Rough figures, taken from calculations and perturbed at random

compound; symmetry; case; functional; remark; (2−/0) CTL above the VBM [eV]
α-aluminium oxide; -; N(O)-Si(Al) associate; approximate HSE06; -; 7.45
monoclinic HfO2; P21/c; Lu on Hf's site next to Lu on Hf's site; approximate HSE06; the host may rearrange around Lu_Hf–Lu_Hf(0); 1.1